Estimated by a model fitted to DFT

| crystal | symmetry | case | theory | migration barrier [eV] |
|---|---|---|---|---|
| TiO2 | P42/mnm | Bi migration by the interstitial mechanism, rutile, charge +5 | estimated r²SCAN | 1.72 |
| Al2O3 | R-3c | Te migration by the interstitial mechanism, corundum, charge -2 | ML-predicted r²SCAN | 2.05 |
| GeO<sub>2</sub> | P4<sub>2</sub>/mnm, #136 | manganese hopping between interstitial positions, rutile, +1 charge state | estimated r²SCAN | 0.49 |
| ZrO2 | P21/c | Ti migration by the interstitial mechanism, monoclinic, charge +3 | estimated HSE | 2.38 |
| HfO<sub>2</sub> | Pca2<sub>1</sub>, #29 | sulfur hopping between interstitial positions, polar orthorhombic, neutral | ML-estimated HSE | 1.02 |
| BAs | F-43m, #216 | palladium hopping between interstitial positions, zinc-blende, +1 charge state | surrogate HSE | 1.06 |
| La2O3 | P-3m1 | Ta migration by the vacancy mechanism, hexagonal, on La's site, paired with a vacancy of La, charge -3 | surrogate r²SCAN | 1.86 |
| SiC | F-43m, #216 | tin hopping between interstitial positions, 3C, neutral | estimated r²SCAN | 2.25 |